Machine-learning estimates, not calculations

We ran ML-r²SCAN+rVV10 on Nb5N6 (10-10) deposited on LaZn5 (10-10) and found that its work of separation is 2.8 J/m². We ran ML-r²SCAN+rVV10 on WC (11-20) deposited on ZrIr3 (111) and found that its work of separation is 5.7 J/m².